Rough figures, taken from calculations and perturbed at random

Calculations on C on O's site next to a vacancy of O in bixbyite In2O3 in Ia-3 with approximate DFT-HSE06 yield a binding energy (positive if they attract) (C_O(+2) + v_O(+1) + 3 e⁻ → C_O–v_O(0)) of 1.42 eV.
With approximate DFT-HSE06, we obtain for the O-Mg pair (O_{i}–Mg_{Zn}) in monoclinic InGaZnO4 in P2/m (compositionally ordered alloy) a binding energy (positive if they attract) (Fermi level at mid-gap) of 0.21 eV.
With approximate DFT-HSE06, we obtain for the Sr-C pair (Sr_{Zr}–C_{O}) in monoclinic ZrO2 a binding energy (positive if they attract) (C_O(+1) + Sr_Zr(-2) → C_O–Sr_Zr(-1)) of 1.17 eV.
With approximate DFT-HSE06, we obtain for the S-B pair (S_{N}–B_{Al}) in w-AlN a binding energy (positive if they attract) (B_Al(0) + S_N(0) + e⁻ → B_Al–S_N(-1)) of 1.57 eV.
Calculations on the W-Si pair (W_{Hf}–Si_{Hf}) in monoclinic HfO2 in P2_1/c with approximate DFT-HSE06 yield a binding energy (positive if they attract) (Si_Hf(0) + W_Hf(+1) → Si_Hf–W_Hf(+1)) of 0.45 eV.
With approximate DFT-HSE06, we obtain for the Cd-B pair (Cd_{Ga}–B_{Ga}) in hexagonal GaN a binding energy (positive if they attract) (B_Ga(0) + Cd_Ga(0) → B_Ga–Cd_Ga(0)) of -0.01 eV.
With approximate DFT-HSE06, we obtain for the Na-Ga pair (Na_{Mg}–Ga_{Mg}) in B1 MgO a binding energy (positive if they attract) (Ga_Mg(-1) + Na_Mg(-1) → Ga_Mg–Na_Mg(-2)) of -0.46 eV.
Calculations on the P-N pair (P_{Te}–N_{Te}) in cubic ZnTe with approximate DFT-HSE06 (remark: the host may rearrange around N_Te–P_Te(+2)) yield a binding energy (positive if they attract) (Fermi level at the valence band's top) of 1.02 eV.